Surrogate-model predictions

| crystal | space group | system | functional | remark | result |
|---|---|---|---|---|---|
| bulk hexagonal BN | - | In on B's site next to Li on B's site | ML-HSE06 | shallow levels aren't counted | location of ε(-1/-2) above the valence band edge 3.09 eV |
| monoclinic HfO2 | - | first-neighbour pair formed by substitutional Ba on the Hf site and As substituting for O | ML-HSE06 | shallow levels aren't counted | thermodynamic +3/+1 level above the valence band 2.32 eV |
| 3C-SiC | - | Cl_i-H_i complex | ML-estimated HSE06 | shallow levels aren't counted | transition level for +2/0 relative to the VBM 1.07 eV |
| bixbyite In2O3 | - | Se occupying one O site next to one Sn atom in place of a host In atom | ML-predicted HSE06 | shallow levels aren't counted | thermodynamic +7/+5 level above the valence band 0.29 eV |
| β-Ga2O3 | - | C_Ga-V_Ga complex | estimated HSE06 | shallow levels aren't counted | energy of the 0/-1 transition above the valence band top 1.63 eV |
| zinc-blende GaP | - | N_P-Li_i pair | estimated HSE06 | shallow levels aren't counted | ε(+1/-1) referenced to the valence band edge 2.13 eV |
| MgO | Fm-3m | single Cl interstitial and K substituting for Mg side by side | surrogate HSE06 | shallow levels aren't counted | +1/0 level, VBM-referenced 0.5 eV |
| α-Al2O3 | - | nearest-neighbour configuration of an extra Cu atom between lattice sites and one O atom in an interstitial position | ML-estimated HSE06 | shallow levels aren't counted | thermodynamic charge transition level (+3/+2) from the valence band 0.79 eV |
| HfZrO4 | Pc | nitrogen substituting for oxygen next to a missing hafnium atom, an ordered alloy | ML-predicted HSE06 | shallow levels aren't counted | ε(-1/-2) above the valence band maximum 2.91 eV |
| cubic Y2O3 | Ia-3 | nearest-neighbor pair of La replacing an Y atom and substitutional Al on the Y sublattice | ML-predicted HSE06 | shallow levels aren't counted | thermodynamic charge transition level (+1/0) from the valence band 0.89 eV |
| hafnium(IV) silicate | I4<sub>1</sub>/amd | vanadium interstitial next to a Mg atom occupying a Hf lattice site | surrogate DFT-HSE06 | shallow levels aren't counted | (2-/1-) thermodynamic transition level above the valence band edge 6.03 eV |
| wurtzite GaN | - | As at a site normally held by Ga next to a single Al atom replacing Ga | surrogate HSE06 | shallow levels aren't counted | +2/0 level, VBM-referenced 2.47 eV |
| wurtzite ZnO | - | Fe_Zn-C_i pair | surrogate HSE06 | shallow levels aren't counted | transition level above valence band (+3/+2) 0.05 eV |
| tetragonal SrTiO3 | I4/mcm | F substituting for O paired with W at a Sr site | estimated HSE06 | shallow levels aren't counted | position of the +2/+1 level above the VBM 3.24 eV |
| tetragonal GeO2 | - | S on O's site next to interstitial H | ML-estimated HSE06 | shallow levels aren't counted | ε(+3/+1) − E_V 0.52 eV |
| rhombohedral LaAlO3 | - | Ga replacing a La atom paired with Na replacing an Al atom | ML-HSE06 | shallow levels aren't counted | location of ε(+1/0) above the valence band edge 0.48 eV |